MnPSi2O6 (space group C2/c), (001) surface, from the bulk band edges by ML-r2SCAN+U => ionization potential 7.09 eV
tetragonal chalcocite (cuprous sulfide), Cr on the Cu site, in the growth that favours it most by ML-r2SCAN with HSE06 band edges (remark: further charges may be stable) => formation energy with Fermi level in mid gap 1.90 eV
GaInO3 (space group R-3), Br on the O site by ML-r2SCAN with HSE06 band edges (remark: further charges may be stable) => transition level above valence band (+1/0) 3.41 eV
AlScCO (space group P6_3mc), Mg on the Sc site, in the growth that favours it most by ML-r2SCAN with HSE06 band edges (remark: further charges may be stable) => formation energy with Fermi level in mid gap 0.81 eV
NbCsS5 (space group I-4) by ML-r2SCAN+rVV10 => mean lattice thermal conductivity with one isotope of each element at 300 K by the Boltzmann equation in r2SCAN 0.61 W/(m K)
copper (space group Fm-3m), dilute Ge impurity by ML-DFT-r2SCAN => heat of solution from its element 0.05 eV
Ga2Ca5As6 (space group Pbam), N on the As site by ML-r2SCAN with HSE06 band edges (remark: further charges may be stable) => transition level above valence band (+1/0) 0.06 eV
a-Si0.57Ti0.38Y0.05O1.511N0.309 by ML-DFT-r2SCAN (remark: a learned potential made the glass) => estimated gap with tail states 2.29 eV